According to ML-r2SCAN with HSE06's shift, a-Ge26As5Te41S28 (remark: a learned potential made the glass; this method failed a lab check) has an estimated Tauc gap of 0.84 eV.

At the ML-r2SCAN with HSE06's shift level, amorphous Al34Sb3Te42Se21 (remark: a learned potential made the glass; this method failed a lab check) shows an estimated Tauc gap of 1.42 eV.

At the ML-r2SCAN with HSE06's shift level, amorphous 61.6SiO2·25.8Al2O3·12.6MgO (remark: a learned potential made the glass; this method failed a lab check) shows an estimated Tauc gap of 6.20 eV.

According to ML-r2SCAN with HSE06's shift, amorphous Si36As25Se39 (remark: a learned potential made the glass; this method failed a lab check) has an estimated Tauc gap of 1.88 eV.

At the ML-r2SCAN with HSE06's shift level, amorphous 71.3ZrO2·22.3PbO·6.4B2O3 (remark: a learned potential made the glass; this method failed a lab check) shows an estimated Tauc gap of 4.06 eV.

At the ML-r2SCAN with HSE06's shift level, a-Al0.45Si0.28La0.21Ca0.06O1.232N0.252 (remark: a learned potential made the glass; this method failed a lab check) shows an estimated Tauc gap of 5.12 eV.

At the ML-r2SCAN with HSE06's shift level, Al43In39Ag18 metallic glass (remark: a learned potential made the glass; this method failed a lab check) shows an estimated Tauc gap of 1.43 eV.

At the ML-r2SCAN with HSE06's shift level, amorphous Hf79Si21 oxynitride with 48% N (remark: a learned potential made the glass; this method failed a lab check) shows an estimated Tauc gap of 3.51 eV.

At the ML-r2SCAN with HSE06's shift level, amorphous Bi67La19B14 oxide (remark: a learned potential made the glass; this method failed a lab check) shows an estimated Tauc gap of 3.21 eV.

At the ML-r2SCAN with HSE06's shift level, amorphous 82.4SiO2·12.4Ta2O5·2.9Al2O3·2.4Bi2O3 (remark: a learned potential made the glass; this method failed a lab check) shows an estimated Tauc gap of 5.21 eV.

At the ML-r2SCAN with HSE06's shift level, a-Mg0.82Zn0.18O0.419N0.387 (remark: a learned potential made the glass; this method failed a lab check) shows an estimated Tauc gap of 2.38 eV.

According to ML-r2SCAN with HSE06's shift, amorphous Co89Ti11 oxide (remark: a learned potential made the glass; this method failed a lab check) has an estimated Tauc gap of 3.72 eV.

At the ML-r2SCAN with HSE06's shift level, amorphous 60SnO2·33GeO2·7WO3 (remark: a learned potential made the glass; this method failed a lab check) shows an estimated Tauc gap of 3.03 eV.

According to ML-r2SCAN with HSE06's shift, amorphous Bi85Nb10Mo5 oxide (remark: a learned potential made the glass; this method failed a lab check) has an estimated Tauc gap of 3.19 eV.

According to ML-r2SCAN with HSE06's shift, amorphous Hf60Y28Si12 oxide (remark: a learned potential made the glass; this method failed a lab check) has an estimated Tauc gap of 5.62 eV.

According to ML-r2SCAN with HSE06's shift, amorphous Al52P48 oxynitride with 43% N (remark: a learned potential made the glass; this method failed a lab check) has an estimated Tauc gap of 5.27 eV.

At the ML-r2SCAN with HSE06's shift level, amorphous Ga18Ge18Se64 (remark: a learned potential made the glass; this method failed a lab check) shows an estimated Tauc gap of 1.58 eV.

According to ML-r2SCAN with HSE06's shift, amorphous 39.4Nb2O5·42.5TiO2·18.1Al2O3 (remark: a learned potential made the glass; this method failed a lab check) has an estimated Tauc gap of 4.18 eV.

At the ML-r2SCAN with HSE06's shift level, a-Si15As6Te79 (remark: a learned potential made the glass; this method failed a lab check) shows an estimated Tauc gap of 0.77 eV.

According to ML-r2SCAN with HSE06's shift, a-Ni44Si13Te14Se29 (remark: a learned potential made the glass; this method failed a lab check) has an estimated Tauc gap of 1.80 eV.

At the ML-r2SCAN with HSE06's shift level, a-Hf17Se31S52 (remark: a learned potential made the glass; this method failed a lab check) shows an estimated Tauc gap of 1.82 eV.

At the ML-r2SCAN with HSE06's shift level, amorphous Sc42Hf39Y12Si7 oxide (remark: a learned potential made the glass; this method failed a lab check) shows an estimated Tauc gap of 5.51 eV.

According to ML-r2SCAN with HSE06's shift, amorphous 49.3In2O3·34.3SnO2·16.4WO3 (remark: a learned potential made the glass; this method failed a lab check) has an estimated Tauc gap of 2.83 eV.

At the ML-r2SCAN with HSE06's shift level, a-(TiO2)0.87(GeO2)0.13 (remark: a learned potential made the glass; this method failed a lab check) shows an estimated Tauc gap of 4.06 eV.